Surrogate-model predictions

alpha-aluminium oxide, Be replacing Al complexed with Cl replacing O
functional: ML-estimated DFT-HSE06
binding energy of the complex (n-type limit, E$_{F}$ = E$_{c}$, isolated defects minus complex): 0.9 eV

diamond cubic elemental silicon, substitutional Zn dopant complexed with a Na interstitial defect
functional: estimated DFT-HSE06
binding energy of the complex (neutral defects, isolated defects minus complex): 1.58 eV

wurtzite zinc(II) oxide, Hf replacing Zn complexed with a Zn monovacancy
functional: estimated DFT-HSE06
binding energy of the complex (($\mathrm{Hf_{Zn}}$-$\mathrm{V_{Zn}}$)$^{+}$ formed from $\mathrm{Hf_{Zn}}^{2+}$ + $\mathrm{V_{Zn}}^{-}$, isolated defects minus complex): 1.54 eV

cubic diamond (carbon), substitutional Ag dopant complexed with a substitutional S dopant
functional: surrogate DFT-HSE06
binding energy of the complex (E$_{F}$ = E$_{v}$ + E$_{g}$/2, isolated defects minus complex): 5.05 eV

4H-carborundum, As replacing Si complexed with a Co interstitial defect
functional: ML-DFT-HSE06
binding energy of the complex (($\mathrm{As_{Si}}$-$\mathrm{Co_{i}}$)$^{+}$ formed from $\mathrm{As_{Si}}^{+}$ + $\mathrm{Co_{i}}^{0}$, isolated defects minus complex): 0.11 eV

ferroelectric orthorhombic hafnium dioxide, C replacing Hf complexed with P replacing Hf
functional: ML-estimated DFT-HSE06
binding energy of the complex (($\mathrm{C_{Hf}}$-$\mathrm{P_{Hf}}$)$^{7-}$ formed from $\mathrm{C_{Hf}}^{4-}$ + $\mathrm{P_{Hf}}^{3-}$, isolated defects minus complex): 0.29 eV

monoclinic zirconium oxide, As replacing O complexed with a H interstitial defect
functional: estimated DFT-HSE06
binding energy of the complex (($\mathrm{As_{O}}$-$\mathrm{H_{i}}$)$^{2-}$ formed from $\mathrm{As_{O}}^{-}$ + $\mathrm{H_{i}}^{-}$, isolated defects minus complex): 0.12 eV

beta-Si3N4 (P63/m), Ta on Si's site next to interstitial Li
functional: estimated DFT-HSE06
binding energy of the complex (neutral defects, isolated defects minus complex): 2.11 eV

magnesia (Fm$\bar{3}$m), Cu replacing Mg complexed with Sc replacing Mg
functional: ML-predicted DFT-HSE06
binding energy of the complex (($\mathrm{Cu_{Mg}}$-$\mathrm{Sc_{Mg}}$)$^{0}$ formed from $\mathrm{Cu_{Mg}}^{-}$ + $\mathrm{Sc_{Mg}}^{+}$, isolated defects minus complex): 0.61 eV

diamond-cubic germanium (Fd$\bar{3}$m), substitutional Be dopant complexed with a Li interstitial defect
functional: ML-estimated DFT-HSE06
binding energy of the complex (($\mathrm{Be_{Ge}}$-$\mathrm{Li_{i}}$)$^{-}$ formed from $\mathrm{Be_{Ge}}^{2-}$ + $\mathrm{Li_{i}}^{+}$, isolated defects minus complex): 0.65 eV

indium gallium zinc oxide (P2/m), O antisite on the Zn site complexed with Zr replacing Zn, an ordered alloy
functional: ML-DFT-HSE06
binding energy of the complex (($\mathrm{O_{Zn}}$-$\mathrm{Zr_{Zn}}$)$^{0}$ formed from $\mathrm{O_{Zn}}^{2-}$ + $\mathrm{Zr_{Zn}}^{2+}$, isolated defects minus complex): 2.12 eV

cassiterite (stannic oxide), Hf replacing Sn complexed with the O self-interstitial
functional: surrogate DFT-HSE06
binding energy of the complex (($\mathrm{Hf_{Sn}}$-$\mathrm{O_{i}}$)$^{2+}$ formed from $\mathrm{Hf_{Sn}}^{0}$ + $\mathrm{O_{i}}^{2+}$, isolated defects minus complex): 0.71 eV

hafnium zirconate (Pc), Mn replacing Hf complexed with a Hf monovacancy, an ordered alloy
functional: estimated DFT-HSE06
binding energy of the complex (Fermi level at the host's own trapped hole's level, isolated defects minus complex): 0.22 eV

rutile germanium oxide, Be replacing Ge complexed with Mn replacing Ge
functional: ML-predicted DFT-HSE06
binding energy of the complex (($\mathrm{Be_{Ge}}$-$\mathrm{Mn_{Ge}}$)$^{2-}$ formed from $\mathrm{Be_{Ge}}^{2-}$ + $\mathrm{Mn_{Ge}}^{0}$, isolated defects minus complex): 0.36 eV

2H-molybdenum(IV) sulfide (P6$_{3}$/mmc), I replacing S complexed with a Mo monovacancy
functional: estimated DFT-HSE06
binding energy of the complex (($\mathrm{I_{S}}$-$\mathrm{V_{Mo}}$)$^{2-}$ formed from $\mathrm{I_{S}}^{+}$ + $\mathrm{V_{Mo}}^{3-}$, isolated defects minus complex): 2.2 eV

cubic yttrium(III) oxide, Cl replacing O complexed with a Co interstitial defect
functional: ML-DFT-HSE06
binding energy of the complex (($\mathrm{Cl_{O}}$-$\mathrm{Co_{i}}$)$^{3+}$ formed from $\mathrm{Cl_{O}}^{+}$ + $\mathrm{Co_{i}}^{2+}$, isolated defects minus complex): -0.51 eV

wurtzite gallium(III) nitride (P6$_{3}$mc), Mn replacing Ga complexed with an O interstitial defect
functional: ML-estimated DFT-HSE06
binding energy of the complex (E$_{F}$ = E$_{v}$ + E$_{g}$/2, isolated defects minus complex): 0.94 eV

Si2N2O (Cmc21), S on N's site next to a vacancy of O
functional: ML-estimated DFT-HSE06
binding energy of the complex (p-type limit, E$_{F}$ = E$_{v}$, isolated defects minus complex): -1.18 eV

zinc blende gallium(III) arsenide, Ga monovacancy complexed with a Cr interstitial defect
functional: ML-predicted DFT-HSE06
binding energy of the complex (E$_{F}$ = E$_{v}$ + E$_{g}$/2, isolated defects minus complex): 2.2 eV

wurtzite aluminium nitride (P6$_{3}$mc), In replacing Al complexed with S replacing N
functional: ML-estimated DFT-HSE06
binding energy of the complex (($\mathrm{In_{Al}}$-$\mathrm{S_{N}}$)$^{-}$ formed from $\mathrm{In_{Al}}^{0}$ + $\mathrm{S_{N}}^{0}$ + e⁻, isolated defects minus complex): 0.3 eV

alpha-quartz silicon dioxide, Ga replacing Si complexed with Y replacing Si
functional: ML-DFT-HSE06
binding energy of the complex (($\mathrm{Ga_{Si}}$-$\mathrm{Y_{Si}}$)$^{0}$ formed from $\mathrm{Ga_{Si}}^{0}$ + $\mathrm{Y_{Si}}^{0}$, isolated defects minus complex): 1.19 eV

hafnon (hafnium orthosilicate), As replacing O complexed with Mg replacing Hf
functional: ML-estimated DFT-HSE06
binding energy of the complex (($\mathrm{As_{O}}$-$\mathrm{Mg_{Hf}}$)$^{-}$ formed from $\mathrm{As_{O}}^{+}$ + $\mathrm{Mg_{Hf}}^{2-}$, isolated defects minus complex): 1.53 eV

cubic boron nitride, Fe interstitial defect complexed with a Na interstitial defect
functional: ML-predicted DFT-HSE06
binding energy of the complex (($\mathrm{Fe_{i}}$-$\mathrm{Na_{i}}$)$^{-}$ formed from $\mathrm{Fe_{i}}^{-}$ + $\mathrm{Na_{i}}^{0}$, isolated defects minus complex): 1.58 eV

zircon-type ZrSiO$_{4}$, N replacing O complexed with a Cl interstitial defect
functional: ML-predicted DFT-HSE06
binding energy of the complex (($\mathrm{N_{O}}$-$\mathrm{Cl_{i}}$)$^{+}$ formed from $\mathrm{N_{O}}^{0}$ + $\mathrm{Cl_{i}}^{+}$, isolated defects minus complex): 1.14 eV

β-Ga2O3 (C2/m), Si on Ga's site next to Si on O's site
functional: ML-DFT-HSE06
binding energy of the complex (E$_{F}$ = E$_{v}$ + E$_{g}$/2, isolated defects minus complex): -0.61 eV

bixbyite indium sesquioxide, As replacing In complexed with Ca replacing In
functional: ML-estimated DFT-HSE06
binding energy of the complex (($\mathrm{As_{In}}$-$\mathrm{Ca_{In}}$)$^{2+}$ formed from $\mathrm{As_{In}}^{2+}$ + $\mathrm{Ca_{In}}^{0}$, isolated defects minus complex): 0.72 eV

A-lanthanum(III) oxide, Al replacing La complexed with a K interstitial defect
functional: surrogate DFT-HSE06
binding energy of the complex (neutral defects, isolated defects minus complex): 0.91 eV